# ML estimates for known or invented materials (not first-principles results)

glassy P56Sn33Se11 by ML-r2SCAN+rVV10 (remark: a learned potential made the glass) -> modulus of elasticity 44 GPa
Bi2O3 in Pccn, #56, indium atom occupying a bismuth lattice site, at the allowed chemical potentials that minimize its formation energy by ML-r2SCAN with HSE06 band edges (remark: further charges may be stable) -> midgap formation energy 1.2 eV
SnTa2Se4 in P-4 by ML-DFT (r2SCAN) -> shear modulus G 27 GPa
CaLaMgTaO6 in P-1 by ML-DFT (r2SCAN) -> estimated energy band gap 4.8 eV
amorphous Y2O3 on monolayer WS2 by ML-r2SCAN with hybrid band edges (remark: a learned potential made the glass; this method failed a lab check) -> conduction band offset (CBO, Y2O3 relative to WS2) 3.1 eV
KIn5S7 in Pm, #6 by ML-DFT (r2SCAN) -> compression modulus 37 GPa
ScNi2Ga on ZnS(001) by ML-DFT (r2SCAN) -> specific interfacial energy -0.5 J m-2
Fm-3m KI(100) on P-3m1 HfSe2(0001) by ML-r2SCAN+rVV10 (remark: this method failed a lab check) -> work of interfacial separation 0.2 J m-2